Estimates, from a fitted model

# ML-estimated C_12 [GPa]; ML-estimated linear thermal expansion coefficient [10⁻⁶ K⁻¹]
CoBr<sub>3</sub> (cobalt(III) bromide) = 11 28
YAlFe<sub>2</sub> = 72 13
trigonal InAsS<sub>4</sub> [P3<sub>1</sub>21, No. 152] = 4.4 13
Sr(BrO<sub>3</sub>)<sub>2</sub> (strontium bromate) = 23 34
AsNO = 20 12
Cs<sub>0.6</sub>K<sub>0.4</sub> = 2.3 61
Ni<sub>0.9977</sub>Au<sub>0.0023</sub> = 150 13
Hf<sub>0.75</sub>Y<sub>0.25</sub>O<sub>1.909</sub> = 110 7.7